Rough figures, taken from calculations and perturbed at random.

Question: For a pair made of O on the As site and a missing Al atom (O_{As}–v_{Al}) in zinc blende aluminum arsenide (F-43m) (remark: v_Al(+1) can rearrange into a lower defect; v_Al can rearrange into a lower defect), what is the E_b (positive = bound) for E_F at the VBM in approximate hybrid DFT (HSE06)? Answer: about 1.42 eV.
For reference, the approximate DFT (r2SCAN) E(6+/5+) - E_VBM for Fe on Ga's site next to S on O's site in beta-Ga2O3 (C2/m) (remark: Fe_Ga–S_O(+6) may not be converged; Fe_Ga–S_O(+5) may not be converged; the host may rearrange around Fe_Ga–S_O(+5); the host may rearrange around Fe_Ga–S_O(+6)) is -0.23 eV.
Result for Pd(111) on TiO2(110) (rutile structure), approximate r2SCAN+rVV10 with HSE06 band edges level, Schottky barrier to the conduction band: about 1.1 eV.
Q: What is the approximate r2SCAN+rVV10 with HSE06 band edges Schottky barrier to the conduction band for Im-3m Cs(111) on R-3c Cr2O3(0001) (remark: this method failed a lab check: a barrier's change between two metals on one substrate)? A: about 0.3 eV.
Our approximate HSE06 + SOC estimate of the electron Schottky barrier shift Δφ_Bn for the Sn-for-Si substitution at plane 5, site 1 (4-fold coordinated by Si) in a-Mo₀.₃₃Si₀.₆₇-on-Si contact sample 3 is -0.15 eV.
Q: What is the approximate DFT (r2SCAN) migration barrier along [1 0 1] for Sn migration by the vacancy mechanism in TiSi2 (Fddd, C54, on Ti's site, paired with a vacancy of Ti)? A: 4.38 eV.
At the approximate DFT (r2SCAN) level, the energy to transfer the dopant from the In₀.₅Ga₀.₅As interior to the interface for Cu as an interstitial at the interface of In0.5Ga0.5As on InP(001) (1.43×10¹⁴ per cm²) is -0.01 eV.
The approximate r2SCAN with HSE06 band edges number for the Schottky barrier to the conduction band of ErPt2 on O-terminated diamond(001) (remark: this method failed its lab check; 4f levels left out) is 4.1 eV.
With the approximate r2SCAN+rVV10 with HSE06 band edges functional, the valence band offset E_v(MgF₂) − E_v(ZnCO₃) for ZnCO₃(10-14) with a MgF₂(100) overlayer works out to -2.6 eV.
For Hf migration by the interstitial mechanism in ZrO2 (P21/c, monoclinic, charge +4), approximate DFT (r2SCAN) gives the upper-bound migration barrier for 2D percolation within the (0 1 0) plane as 2.43 eV.
The short answer is that the approximate DFT (r2SCAN) acceptor ionization energy (0/1-) for a pair made of B on the Ga site and Zn on the Ga site (B_{Ga}–Zn_{Ga}) in wurtzite gallium nitride (P6₃mc) is -0.18 eV.
Entry for diffusion of the Sn_{Ir}-v_{Ir} complex in fcc iridium: approximate DFT (r2SCAN) dopant–vacancy binding energy (positive for a bound pair) = 0.51 eV.
The short answer is that the approximate hybrid DFT (HSE06) metastable E_CBM - E(1-/2-) for a pair made of O on the F site and H in an interstitial position (O_{F}–Hᵢ) in cubic calcium fluoride is 2.9 eV.
Modelling a Σ5 (100) twist boundary in copper with the atom at the spacious site removed with approximate r2SCAN (VASP, on a learned potential's structure, cutoff ev: 450, mesh ang: 32), one finds that the segregation energy per point defect is about -0.99 eV.
For Ti₂AlC(0001) deposited on Ta₃B₂(100), the approximate r2SCAN+rVV10 work of interfacial separation is about 3.8 J m⁻².
